# Approximate values from a learned model for real and hypothetical materials (not first-principles results)

non-crystalline Nb$_{17}$Se$_{55}$S$_{28}$; ML-r2SCAN meta-GGA (remark: a learned potential made the glass); static dielectric constant: 10.6